Properties predicted by machine learning for known or invented materials (not simulated directly)

Crystal, Symmetry, System, Method, Remark, Result
orthorhombic Mn3V5P2IrRu7, Fdd2, -, ML-r2SCAN meta-GGA, -, predicted electronic band gap 0.00 eV
monoclinic RbPO3 (rubidium metaphosphate), Pm, -, ML-r2SCANh, -, high-frequency dielectric constant ε∞ 2.18
Sr2NbO(PO4)2F, P1, (101) surface, ML-r2SCAN meta-GGA, -, surface energy 0.61 J/m^2
TaPt6Ga, P4/mmm, (001) surface, ML-r2SCAN meta-GGA, -, surface energy 1.82 J/m^2
a-(La2O3)0.62(Nb2O5)0.38, -, -, ML-r2SCAN+rVV10, a learned potential made the glass, energy of formation ΔEf -3.46 eV atom⁻¹
GaV3Br9, P63/m, -, ML-r2SCAN meta-GGA, -, E_form -1.10 eV atom⁻¹
K2MgH4(001) grown on MgO(100), -, -, ML-r2SCAN+rVV10 with HSE06 band edges, -, Ev(film) - Ev(substrate) 0.93 eV
triclinic LaNd2Pt2Au, P1, -, ML-DFT (PBEsol), -, ρ(300 K) 76 micro-ohm cm
a-Si0.74B0.26O0.748N0.748, -, -, ML-r2SCAN meta-GGA, a learned potential made the glass, εs 5.54
trigonal SrHfS3 (strontium hafnium sulfide), P3m1, (01-11) surface, ML-r2SCAN+rVV10, -, surface energy 0.67 J/m^2
NbTe4I (2L), -, -, ML-r2SCAN+rVV10, this method failed a lab check, work of adhesion (Wad) 0.284 J/m^2
"CoSi2(111)/HfSiO4(101), lattice match 2", -, -, ML-r2SCAN+rVV10 with HSE06 band edges, this method failed a lab check, Schottky barrier Φn 3.83 eV
amorphous Ni72Mg18Y10 oxynitride with 37% N, -, -, ML-r2SCAN meta-GGA, a learned potential made the glass, predicted bandgap energy with band tails included 2.27 eV
(0 0 1) tetragonal CaHg5Zn2S8 surface, P-42m, -, ML-r2SCAN meta-GGA, -, surface energy 0.26 J/m^2
amorphous Mg54Si34Y12 oxide, -, -, ML-HSE06 hybrid DFT, a learned potential made the glass, predicted bandgap energy with band tails included 5.30 eV
amorphous SiO2–HfO2 dielectric stack incorporating a layer of Ti–Sn–O with cation fractions of 50% Ti and 50% Sn, -, -, ML-r2SCAN meta-GGA, a learned potential made the glass; this method failed a lab check; the HfO2 is largely crystalline, change in threshold voltage -0.116 V
C24H12F4O8S8, C2/m, -, ML-r2SCAN+rVV10, -, hole effective mass mh* 3.4 m0
rhombohedral Tl2BaTe2, R-3m, vacant thallium site, ML-HSE06 hybrid DFT, further charges may be stable, (0/1-) thermodynamic transition level above the valence band edge 0.01 eV
CaPtCuGa2, P4/nmm, (100) surface, ML-r2SCAN meta-GGA, -, vacuum work function 3.92 eV
monoclinic Zr4IrPd3, Pm, -, ML-r2SCAN meta-GGA, -, E_form -0.78 eV atom⁻¹
orthorhombic Fe3Pd2Si4, Cmcm, -, "ML-r2SCAN, quasi-harmonic to first order", -, r2SCAN-calculated average linear thermal expansivity at T = 300 K 11.5 ppm/K
triclinic MoBr4Cl, P-1, -, ML-r2SCAN+U+rVV10, -, hole effective mass mh* 3.21 m0
rhombohedral Ti26Ta3Os3N32, R3m, -, ML-r2SCAN meta-GGA, -, K0 304 GPa
GaAs/Al0.25Ga0.75P on GaAs(001), -, -, ML-HSE06 + spin-orbit coupling, this method failed a lab check, Ev(first layer) - Ev(second layer) 0.44 eV
cubic BiPdSe, P213, -, ML-HSE06 hybrid DFT, -, predicted electronic band gap 0.00 eV
NaNp5Cu4Be5Ca4CdS20, I-4, (100) surface, ML-r2SCAN meta-GGA, -, ionization potential (IP) 4.38 eV
hexagonal U (uranium), P63/mmc, niobium dissolved at low concentration, ML-r2SCAN meta-GGA, -, solution energy referenced to the solute's elemental chemical potential 0.18 eV
Tc3Fe, R-3m, (01-12) surface, ML-r2SCAN meta-GGA, -, surface energy 2.75 J/m^2
(01-15) rhombohedral KZn4Ag3F12 surface, R32, -, ML-r2SCAN+U+rVV10, -, ionization potential (IP) 6.55 eV
Tl2NiF5, P4/mmm, -, ML-r2SCAN+U, without LO-TO splitting, ω_max(Γ) 500 cm-1
monoclinic YMnCoB2, Pm, -, ML-r2SCAN meta-GGA, -, plasma frequency ωp 2.29 eV
orthorhombic BaZnSnS4, Fdd2, oxygen incorporated on the sulfur sublattice, ML-r2SCAN+rVV10 with HSE06 band edges, further charges may be stable, (0/1-) thermodynamic transition level above the valence band edge 3.25 eV